Estimates, from a fitted model

# ML-estimated volume per atom [Å³]; ML-estimated highest Raman-active frequency [cm⁻¹]; ML-estimated hardness H [GPa]; ML-estimated point of fusion [K]
ZnLi<sub>2</sub>P<sub>4</sub>O<sub>12</sub>, 11.32, 1291, 4.88, 1000
Cd<sub>8</sub>H<sub>7</sub>CoO<sub>2</sub>S, 14.48, 1556, 1.86, 690
NaTl<sub>3</sub>P<sub>2</sub>S<sub>6</sub>F<sub>2</sub>, 24.0, 723, 0.96, 750
Ge<sub>3</sub>Sb<sub>2</sub>H<sub>3</sub>Se<sub>2</sub>I<sub>5</sub>, 29.3, 1281, 1.40, 520
NH<sub>4.8</sub>I<sub>0.2</sub>F<sub>2</sub>, 8.99, 3091, 0.63, 390
Li2BeCo2O5, 8.10, 738, 8.0, 1600
Na<sub>2</sub>SrSi<sub>4</sub>Pt<sub>2</sub>O<sub>14</sub>, 12.49, 1014, 9.2, 1400
Bi<sub>2</sub>OSe<sub>2</sub>, 23.9, 386, 1.25, 990